| compound | symmetry | system | functional | remark | result |
|---|---|---|---|---|---|
| Li2Cd3Cl8 | R-3m | - | ML-r2SCAN+U | - | effective mass of a hole (m*$_h$) 3.2 m0 |
| Ca2MnSe3 | Pnma | - | ML-HSE | - | predicted E$_g$ 2.8 eV |
| Pd$_5$Ga$_2$Sc$_4$Mg$_5$ | P-3m1 | - | ML-r²SCAN | - | plasma frequency ω$_p$ 3.6 eV |
| La3BeAlS7 | P63 | Fe on Al's site | ML-r2SCAN with HSE06 band edges | further charges may be stable | (-1/0) defect level above the top of the valence band 1.5 eV |
| SrSn$_2$As$_2$ (0001) [R-3m] with a Pt (111) [Fm-3m] overlayer | - | - | ML-r2SCAN+rVV10 | this method failed a lab check | work of interfacial separation 2.0 J m-2 |
| Sc$_2$CuSe$_4$O$_{12}$ | P2$_1$/c | neutral V$_\text{O}$ defect, O-rich | ML-r²SCAN | - | formation energy 2.4 eV |
| scheelite-type W$_2$SmNaO$_8$ | I-4 | - | ML-r²SCAN | - | m$_e$* 2.3 m0 |
| Os (0001)/single-layer Bi$_2$Se$_3$ | - | - | ML-r2SCAN+rVV10 | - | unrelaxed work of separation W$_{sep}$ 2.6 J m-2 |
| Ca$_{86}$Ta$_{14}$ amorphous alloy | - | - | ML-r²SCAN | a learned potential made the glass; the modulus is about 15% above a fully relaxed glass's | Young's modulus 19 GPa |
| BaSc$_2$Se$_4$O$_{12}$ | P-1 | O$_\text{i}$ defect, in the growth that favours it most | ML-r2SCAN with HSE06 band edges | further charges may be stable | midgap formation energy 1.2 eV |
| Cd$_3$Mn$_2$Se$_5$ | I-4m2 | Li$_\text{Cd}$ defect | ML-r2SCAN+rVV10 with HSE06 band edges | further charges may be stable | (-1/0) defect level above the top of the valence band 0.3 eV |
| AlIn$_3$P$_4$ | P-43m | interstitial Al diffusion, ion charge: 3, path: the easiest | ML-HSE06 on a learned potential's paths | - | barrier height for migration 1.6 eV |